Compound & Symmetry & Method & Remark & Result \\
\hline
amorphous Ge0.6Si0.4O2 on InAlAs2 & - & ML-r2SCAN with hybrid band edges & a learned potential made the glass; this method failed a lab check & conduction band discontinuity (Ge0.6Si0.4O2 relative to InAlAs2) 1.56 eV \\
Mg3PAs & P4/mbm & ML-r2SCAN & - & electronic contribution to the dielectric constant 8.5 \\